Estimated by a model fitted to DFT

Within estimated r2SCAN+rVV10, CuPd(110) on W2C(111) (ζ-Fe2N structure) (remark: this method has passed no lab check, and failed one on pairs that react) is found to have a work of separation (WoS) of 3.66 J m⁻².

Within estimated r2SCAN+rVV10, a TiAl(101) [P4/mmm]/YbPd(111) [Pm3̄m] junction is found to have a work of interfacial separation of 3.14 J m⁻².

Within estimated r2SCAN+rVV10, a TaNi₃(001) [Pmmn]/Pd₄Se(100) [P4̄2₁c] junction is found to have a work of interfacial separation of 3.99 J m⁻².

Within estimated r2SCAN+rVV10, Fm-3m K2Pt(111) on R-3 Te4O9(0001) is found to have a work of interfacial separation of 1.04 J m⁻².

a Ti(101̄0) [P6₃/mmc]/ZrAl₃(001) [I4/mmm] junction was studied in estimated r2SCAN+rVV10, where its work of interfacial separation equals 3.98 J m⁻².

a Ra(110) [Im3̄m]/V₂MoO₈(010) [Cmm2] junction was studied in estimated r2SCAN+rVV10 (remark: this method failed a lab check: work of separation), where its work of interfacial separation equals 2.86 J m⁻².

Within estimated r2SCAN+rVV10, a TiN(100) [Fm3̄m]/NbRu(101) [P4/mmm] junction is found to have a work of interfacial separation of 3.31 J m⁻².

Within estimated r2SCAN+rVV10, a LaYO₃(100) [Pnma]/CuCrO₂(11̄02) [R3̄m] junction is found to have a work of interfacial separation of 1.82 J m⁻².

Within estimated r2SCAN+rVV10, Au(111) bonded to TaC(001) (remark: this method has passed no lab check, and failed one on pairs that react) is found to have a work of separation (WoS) of 1.83 J m⁻².

a Sc₃InN(110) [Pm3̄m]/AlTaO₄(010) [Pbcn] junction was studied in estimated r2SCAN+rVV10 (remark: this method failed a lab check: work of separation), where its work of interfacial separation equals 1.99 J m⁻².

Within estimated r2SCAN+rVV10, Ir(001) bonded to NbSi₂(0001) (remark: this method has passed no lab check, and failed one on pairs that react) is found to have a work of separation (WoS) of 5.42 J m⁻².

Within estimated r2SCAN+rVV10, an Au(111) [Fm3̄m]/HfSiS(001) [P4/nmm] junction is found to have a work of interfacial separation of 0.77 J m⁻².

Fd-3m Ti2C(100) on Fd-3m MgRh2O4(100) was studied in estimated r2SCAN+rVV10 (remark: this method failed a lab check: work of separation), where its work of interfacial separation equals 6.3 J m⁻².

a LaRu₂(100) [Fd3̄m]/Rb₂S(110) [Fm3̄m] junction was studied in estimated r2SCAN+rVV10 (remark: this method failed a lab check: work of separation), where its work of interfacial separation equals 1.11 J m⁻².

a TiAl₃(112) [I4/mmm]/Mn₂Au(110) [I4/mmm] junction was studied in estimated r2SCAN+rVV10, where its work of interfacial separation equals 3.09 J m⁻².

Within estimated r2SCAN+rVV10, a CuAu₃(100) [Pm3̄m]/BiVO₄(010) [C2/c] junction (remark: this method failed a lab check: work of separation) is found to have a work of interfacial separation of 0.93 J m⁻².